ML-DFT-r2SCAN gives Tl21Fe8Ag3O24 (thallium iron silver oxide) in P1 a width of the largest phonon bandgap of 135 cm⁻¹.
ML-r2SCAN+U gives MnSr2Ge2O8 in C2/m a width of the largest phonon bandgap of 16 cm⁻¹.
ML-DFT-r2SCAN gives Cs2RhS4 (cesium rhodium sulfide) in P-3m1 a width of the largest phonon bandgap of 118 cm⁻¹.
ML-DFT-r2SCAN predicts that Cu2GaSbTeS3 in Cm has a width of the largest phonon bandgap of 28 cm⁻¹.
ML-r2SCAN+U predicts that Nb2Ce2SrP4O18 in Cc has a width of the largest phonon bandgap of 200 cm⁻¹.
ML-r2SCAN+U gives ScCr2VO6 (scandium chromium vanadium oxide) in R3 a width of the largest phonon bandgap of 16 cm⁻¹.
ML-r2SCAN+rVV10 gives Ga2CrTi2Te4S4 in P1 a width of the largest phonon bandgap of 20 cm⁻¹.
ML-r2SCAN+U predicts that Ni2BaGe2O7 in I4/mmm has a width of the largest phonon bandgap of 64 cm⁻¹.
ML-r2SCAN+rVV10 gives Y2ScTe3 (yttrium scandium telluride) in C2/m a width of the largest phonon bandgap of 5 cm⁻¹.
ML-DFT-r2SCAN gives Pb5ZrTi4O15 (PZT 20/80) in Cmm2 a width of the largest phonon bandgap of 42 cm⁻¹.
ML-DFT-r2SCAN gives Na4Mg2H13Ir in P-1 a width of the largest phonon bandgap of 561 cm⁻¹.
ML-DFT-r2SCAN gives MnC4O6 in P4_2/mnm a width of the largest phonon bandgap of 561 cm⁻¹.
ML-DFT-r2SCAN predicts that Cr4FeCuO4S4 in F-43m has a width of the largest phonon bandgap of 16 cm⁻¹.
ML-r2SCAN+U predicts that Pd3Co3Fe2Cr10K2O30 in P-1 has a width of the largest phonon bandgap of 6 cm⁻¹.
ML-r2SCAN+rVV10 predicts that Ca6Al2Hg3As20 (calcium aluminum mercury arsenide) in Cmc2_1 has a width of the largest phonon bandgap of 37 cm⁻¹.
ML-DFT-r2SCAN predicts that RaAs2O6 in P2_1/c has a width of the largest phonon bandgap of 13 cm⁻¹.
ML-DFT-r2SCAN gives Rh4NiP (rhodium nickel phosphide) in P4/mcc a width of the largest phonon bandgap of 44 cm⁻¹.
ML-r2SCAN+U+rVV10 gives RbZnF3 (rubidium trifluorozincate) in P6_3cm a width of the largest phonon bandgap of 8 cm⁻¹.
ML-r2SCAN+U gives CoAsF6 in P-1 a width of the largest phonon bandgap of 50 cm⁻¹.
ML-r2SCAN+rVV10 gives ZnNiCr4Te8 (zinc nickel chromium telluride) in F-43m a width of the largest phonon bandgap of 22 cm⁻¹.
ML-DFT-r2SCAN predicts that intermetallic FeV2Ga4 in I4/mmm has a width of the largest phonon bandgap of 0 cm⁻¹.
ML-r2SCAN+U predicts that CaCo2F6 in Cmmm has a width of the largest phonon bandgap of 0 cm⁻¹.
ML-DFT-r2SCAN predicts that FrSrF2 (francium strontium fluoride) in R-3m has a width of the largest phonon bandgap of 17 cm⁻¹.
ML-r2SCAN+U predicts that Ag2CoF4 (silver cobalt fluoride) in I4/mmm has a width of the largest phonon bandgap of 28 cm⁻¹.
ML-DFT-r2SCAN predicts that Zr6Rh16Si7 (zirconium rhodium silicide) in Fm-3m has a width of the largest phonon bandgap of 62 cm⁻¹.
ML-DFT-r2SCAN gives ZrNb(AsO4)3 in R3c a width of the largest phonon bandgap of 244 cm⁻¹.
ML-r2SCAN+U gives PoNiO3 in P-1 a width of the largest phonon bandgap of 4 cm⁻¹.
ML-DFT-r2SCAN gives Na3Sb (trisodium antimonide) in Pmmn a width of the largest phonon bandgap of 0 cm⁻¹.
ML-DFT-r2SCAN predicts that ScHf2F11 in Ibam has a width of the largest phonon bandgap of 36 cm⁻¹.
ML-DFT-r2SCAN gives Sc5Sb3 in P63/mcm a width of the largest phonon bandgap of 2 cm⁻¹.
ML-r2SCAN+rVV10 gives HgMnCr4Te8 (mercury manganese chromium telluride) in F-43m a width of the largest phonon bandgap of 20 cm⁻¹.
ML-DFT-r2SCAN gives GdZn4In in F-43m a width of the largest phonon bandgap of 2 cm⁻¹.